Q: What does ML-r2SCAN meta-GGA give for BaLa2In12Ga2Pt [Cmmm]?
A: The smallest principal Drude plasma energy ħω_p is 2.90 eV.

Q: What does ML-r2SCAN meta-GGA give for intermetallic Sc$_{4}$MgCu$_{2}$Au [R$\bar{3}$m, rhombohedral]?
A: The smallest principal Drude plasma energy ħω_p is 3.44 eV.

Task: estimate the ML-r2SCAN meta-GGA result for intermetallic MgPd$_{2}$CuGa$_{2}$ [P$\bar{3}$m1, trigonal].
Answer: smallest principal Drude plasma energy ħω_p 7.12 eV

Q: What does ML-r2SCAN meta-GGA give for NbHf3C2P2 [P3m1]?
A: The smallest principal Drude plasma energy ħω_p is 2.39 eV.